Surrogate-model predictions

Task: estimate the surrogate r2SCAN+rVV10 result for the HfTe2(0001)/NiSi2(111) interface.
Answer: work of separation 0.54 J/m²

Q: What does surrogate r2SCAN+rVV10 give for the hexagonal YSi2(11-20)/RuB2(100) interface?
A: The work of separation is 2.42 J/m².

Task: estimate the surrogate r2SCAN+rVV10 result for the MgAg(100)/RbN3(001) interface (remark: this method failed a lab check: work of separation).
Answer: work of separation 0.61 J/m²

Q: What does surrogate r2SCAN+rVV10 give for the AgCuS(001)/Na2O(111) interface?
A: The work of separation is 0.82 J/m².

Q: What does surrogate r2SCAN+rVV10 give for the hexagonal YSi2(10-10)/BiI3(01-12) interface (remark: this method failed a lab check: work of separation)?
A: The work of separation is 0.46 J/m².

Task: estimate the surrogate r2SCAN+rVV10 result for Pm-3m NbRh3(110) on P21/m ZrTe3(10-1).
Answer: work of separation 2.77 J/m²

Q: What does surrogate r2SCAN+rVV10 give for Pnma CaTiO3(001) on P21/m HfSe3(001)?
A: The work of separation is 0.37 J/m².

Task: estimate the surrogate r2SCAN+rVV10 result for the Pd(100)/BaAg2(011) interface.
Answer: work of separation 2.62 J/m²

Q: What does surrogate r2SCAN+rVV10 give for the TmTl(100)/Y2C(0001) interface?
A: The work of separation is 2.34 J/m².

Q: What does surrogate r2SCAN+rVV10 give for the Fe3Al2Si4(010)/TbMg(100) interface?
A: The work of separation is 3.22 J/m².

Q: What does surrogate r2SCAN+rVV10 give for the TiAl(001)/TaN(10-10) [P-6m2] interface?
A: The work of separation is 5.37 J/m².

Q: What does surrogate r2SCAN+rVV10 give for the WSi2(101)/YGe3(021) interface?
A: The work of separation is 2.2 J/m².

Task: estimate the surrogate r2SCAN+rVV10 result for P-6m2 NbN(10-11) on P63/mmc InGaO3(0001) (remark: this method failed a lab check: work of separation).
Answer: work of separation 2.78 J/m²

Q: What does surrogate r2SCAN+rVV10 give for the monoclinic Al2O3(100)/RbF(100) interface?
A: The work of separation is 0.63 J/m².

Task: estimate the surrogate r2SCAN+rVV10 result for the MgPd(110)/Tl(10-10) interface.
Answer: work of separation 1.4 J/m²

Q: What does surrogate r2SCAN+rVV10 give for Im-3m V(110) on P63/mmc CuAlO2(11-20) (remark: this method failed a lab check: work of separation)?
A: The work of separation is 2.33 J/m².

Q: What does surrogate r2SCAN+rVV10 give for the Ta2AlC(0001)/RbDyS2(0001) interface (remark: this method failed a lab check: work of separation)?
A: The work of separation is 0.39 J/m².

Task: estimate the surrogate r2SCAN+rVV10 result for the YGe(010)/Te(10-10) interface (remark: this method failed a lab check: work of separation).
Answer: work of separation 1.6 J/m²

Task: estimate the surrogate r2SCAN+rVV10 result for Pm-3m Ti3InN(100) on P63/mmc Ti2GaC(0001).
Answer: work of separation 3.64 J/m²

Q: What does surrogate r2SCAN+rVV10 give for the TbMg(100)/Ti5Si3(0001) interface?
A: The work of separation is 2.75 J/m².

Task: estimate the surrogate r2SCAN+rVV10 result for I4/mmm In(101) on P42/mnm Ti2N(111).
Answer: work of separation 2.41 J/m²

Q: What does surrogate r2SCAN+rVV10 give for the ZrS(001)/Sb2Te(0001) interface?
A: The work of separation is 0.59 J/m².

Q: What does surrogate r2SCAN+rVV10 give for Y(0001) on C49-type TiSi2(001) (remark: this method has passed no lab check, and failed one on pairs that react)?
A: The work of separation is 2.99 J/m².

Q: What does surrogate r2SCAN+rVV10 give for the CoSi2(110)/MnS(100) interface (remark: this method failed a lab check: work of separation)?
A: The work of separation is 1.24 J/m².

Task: estimate the surrogate r2SCAN+rVV10 result for the MgB7(010)/ScF3(110) interface.
Answer: work of separation 1.51 J/m²

Q: What does surrogate r2SCAN+rVV10 give for Pm-3m KMgF3(100) on Pa-3 MgSe2(100)?
A: The work of separation is 0.47 J/m².

Task: estimate the surrogate r2SCAN+rVV10 result for the PdAs2(100)/ThGe(100) interface.
Answer: work of separation 2.04 J/m²

Q: What does surrogate r2SCAN+rVV10 give for the HfS3(001)/BaPbO3(100) interface?
A: The work of separation is 0.7 J/m².

Task: estimate the surrogate r2SCAN+rVV10 result for Cmcm Fe3Al2Si4(001) on P4/mmm NbIr(100).
Answer: work of separation 5.14 J/m²

Task: estimate the surrogate r2SCAN+rVV10 result for Fm-3m Th(100) on Fddd TiSi2(001).
Answer: work of separation 2.75 J/m²

Q: What does surrogate r2SCAN+rVV10 give for the Ti3InN(110)/Ti8C5(0001) interface?
A: The work of separation is 4.26 J/m².

Q: What does surrogate r2SCAN+rVV10 give for the ZrB2(11-20)/La2Si2O7(001) interface (remark: this method failed a lab check: work of separation)?
A: The work of separation is 1.62 J/m².